Properties predicted by machine learning (not first-principles results).

compound & symmetry & theory & result \\
\hline
orthorhombic Ti₂NbMo & Cmcm & ML-r2SCAN & intraband plasma frequency 4.70 eV \\
tetragonal YTa₂Os₃ & P4/mmm & ML-r2SCAN & K0 222 GPa \\
cubic Sr₁₂Sc₃Zn₃In₃₆Cu & I4̄3m & ML-r2SCAN & intraband plasma frequency 2.67 eV \\
(221) cubic Nb₃As surface & Pm3̄n & ML-PBEsol & E_surf 2.27 J/m² \\